| formula | method | remark | electron Schottky barrier [eV] |
|---|---|---|---|
| ML Sb2Te3/Pb(111) | ML-r2SCAN+rVV10 with HSE06 band edges | this method failed a lab check | -0.25 |
| ML ZrS2/Mo(100) | ML-r2SCAN+rVV10 with HSE06 band edges | this method failed a lab check | 0.57 |
| ML HfSe2/Tl(10-10) | ML-r2SCAN+rVV10 with HSE06 band edges | this method failed a lab check | 0.18 |
| ML MoSi2N4/Zn(10-10) | ML-r2SCAN+rVV10 with HSE06 band edges | this method failed a lab check | 0.55 |
| ML WSSe (Se side down)/IrO2(110) | ML-r2SCAN+rVV10 with HSE06 band edges | this method failed a lab check | 1.92 |
| ML BiOI/Ir(110) | ML-r2SCAN+rVV10 with HSE06 band edges | this method failed a lab check | -0.45 |
| monolayer BiOBr on NiTe2 | ML-r2SCAN+rVV10 with HSE06 band edges | this method failed a lab check | -0.15 |
| monolayer MoSi2N4 on NiAl(110) | ML-r2SCAN+rVV10 with HSE06 band edges | this method failed a lab check | 1.02 |
| ML SnS2/Ta2Se | ML-r2SCAN+rVV10 with HSE06 band edges | this method failed a lab check | 0.20 |
| ML MoS2/TiS2 | ML-r2SCAN+rVV10 with HSE06 band edges | this method failed a lab check | 1.61 |
| monolayer SnSe2 on Au(110) | ML-r2SCAN+rVV10 with HSE06 band edges | this method failed a lab check | 0.03 |
| monolayer GaSe on Bi(01-12) | ML-r2SCAN+rVV10 with HSE06 band edges | this method failed a lab check | 0.80 |
| ML PbI2/Hf(0001) | ML-r2SCAN+rVV10 with HSE06 band edges | this method failed a lab check | 1.18 |
| monolayer MoS2 on ZrSiSe | ML-r2SCAN+rVV10 with HSE06 band edges | this method failed a lab check | 0.81 |
| ML MoTe2/ZrSiS | ML-r2SCAN+rVV10 with HSE06 band edges | this method failed a lab check | 1.06 |